Machine-learning estimates, not calculations

formula & symmetry & system & functional & remark & result \\
\hline
monoclinic HfO2 & - & nearest-neighbour configuration of an interstitial Cu atom and the W-on-Hf substitution & estimated HSE06 & - & binding energy with pair and constituents neutral 0.96 eV \\
HfZrO4 & Pc & C substituting for Hf paired with Ta in place of one Hf atom, an ordered alloy & ML-predicted HSE06 & shallow levels aren't counted & -3/-4 level relative to the VBM 5.05 eV \\
4H-SiC & P63mc & Be on Si's site next to Sc on C's site & ML-predicted HSE06 & - & binding energy associated with Be_Si(-1) + Sc_C(0) → Be_Si–Sc_C(-1) 2.79 eV \\
diamond cubic Si & Fd-3m & complex of platinum in place of one silicon atom and an extra, interstitial iron atom & ML-estimated HSE06 & - & binding energy with pair and constituents neutral 0.99 eV \\
zinc-blende ZnS & - & first-neighbour pair formed by a single La atom replacing Zn and the Ga-on-Zn substitution & ML-HSE06 & shallow levels aren't counted & transition level for +2/0 relative to the VBM 2.65 eV \\
rhombohedral LaAlO3 & - & 1NN complex of an extra N atom between lattice sites with Ni at an interstitial site & surrogate HSE06 & - & binding energy (positive if they attract) (N_i(+2) + Ni_i(+3) → N_i–Ni_i(+5)) -0.38 eV \\
wurtzite GaN & - & Ge on Ga's site next to interstitial Ga & surrogate HSE06 & - & binding energy (positive if they attract) (Ge_Ga(+1) + Ga_i(+1) + 2 e⁻ → Ge_Ga–Ga_i(0)) 0.37 eV \\
InGaZnO4 & P2/m & F-on-O substitution paired with a single Y atom replacing Zn at nearest-neighbour distance, an ordered alloy & estimated HSE06 & - & binding energy at E_F = the conduction band's bottom -0.27 eV \\
litharge-type SnO & - & +3 state of Sb on interstitial sites & surrogate r2SCAN & - & hopping barrier for long-range diffusion 1.13 eV \\
rhombohedral LiTaO3 & - & Pt_i [+2] & ML-estimated r2SCAN & - & hopping barrier for long-range diffusion 2.22 eV \\
monoclinic ZrO2 & - & vacancy-mediated Ga_O (V_O partner) carrying total charge +1 & ML-predicted r2SCAN & - & energy barrier for diffusion (excluding formation) 2.76 eV \\
bulk 2H-WSe2 & - & N on Se's site next to P on Se's site & ML-estimated HSE06 & shallow levels aren't counted & transition level above valence band (+1/0) 0.07 eV \\
β-Ga2O3 & - & Sr_Ga-Ti_Ga complex & ML-estimated HSE06 & - & binding energy (positive if they attract) (Sr_Ga(-1) + Ti_Ga(0) → Sr_Ga–Ti_Ga(-1)) 0.02 eV \\
diamond & - & O on C's site next to Sr on C's site & ML-predicted HSE06 & - & binding energy (positive if they attract) (O_C(0) + Sr_C(-1) → O_C–Sr_C(-1)) 5.96 eV \\
periclase (MgO) & - & chlorine at an oxygen site next to a manganese interstitial & ML-predicted HSE06 & - & binding energy in the neutral charge state 1.13 eV \\
sapphire (Al2O3) & - & Cl on O's site next to interstitial O & ML-HSE06 & - & binding energy of the +2 complex -0.07 eV \\
zinc-blende GaAs & - & Al_Ga-Cd_Ga complex & surrogate HSE06 & - & binding energy evaluated at mid-gap 0.01 eV \\
fluorite CaF2 & - & Be atom occupying a Ca site paired with an extra, interstitial H atom & ML-predicted HSE06 & - & binding energy (attraction positive) for Be_Ca(0) + H_i(+1) → Be_Ca–H_i(+1) 1.08 eV \\
wurtzite AlN & P63mc & Ag on Al's site next to As on N's site & ML-HSE06 & - & neutral-state association energy 2.19 eV \\
wurtzite ZnO & - & C_O-Ti_Zn complex & estimated HSE06 & - & binding energy (Fermi level at mid-gap) 0.9 eV \\
beta-Si3N4 & P63/m & interstitial O atom directly beside P at a site normally held by N & surrogate HSE06 & - & binding energy for E_F pinned at the conduction band's bottom -0.18 eV \\
α-quartz GeO2 & - & Al-on-Ge substitution with the C_i defect as its nearest neighbour & surrogate HSE06 & shallow levels aren't counted & +2/+1 thermodynamic level (from VBM) 0.24 eV \\
BAs & - & Pt atom at an interstitial site in the 0 charge state, zinc-blende & estimated HSE06 & - & rate-limiting migration barrier 1.18 eV \\
rutile SnO2 & - & Ti on Sn's site next to a vacancy of Sn & surrogate HSE06 & shallow levels aren't counted & thermodynamic charge transition level (-1/-3) from the valence band 2.28 eV \\
sinoite (Si2N2O) & - & aluminum substituting for silicon next to selenium in place of one nitrogen atom & ML-HSE06 & shallow levels aren't counted & transition level above valence band (0/-2) 5.67 eV \\
hexagonal La2O3 & P-3m1 & B-on-La substitution and a single C atom replacing La side by side & surrogate HSE06 & - & fixed-charge binding energy (q = +5) 0.66 eV \\
wurtzite BeO & P63mc & nearest-neighbour configuration of the Lu_Be substitutional defect and F at a site normally held by O & estimated HSE06 & shallow levels aren't counted & position of the -3/-4 level above the VBM 9.51 eV \\
CdTe & F-43m & Ta hopping via vacancies, zinc-blende, on Cd's site, paired with a vacancy of Cd, charge 0 & ML-predicted r2SCAN & - & migration barrier 1.45 eV \\
bixbyite Sc2O3 & - & complex of Cl at a site normally held by O and P substituting for Sc at nearest-neighbour separation & estimated HSE06 & shallow levels aren't counted & ε(+3/+1) above the valence band maximum 3.54 eV \\
germanium & - & K on Ge's site next to interstitial Co & estimated HSE06 & - & complex binding energy for total charge +1 0.69 eV \\
cubic In2O3 & - & substitutional Cu on the In sublattice beside a Be atom occupying an In site & ML-predicted HSE06 & shallow levels aren't counted & distance of the -1/-2 level below the conduction band 0.66 eV \\
zinc-blende GaSb & - & Cu_Ga-Y_Ga pair & ML-HSE06 & - & complex binding energy with E_F at mid-gap 0.05 eV \\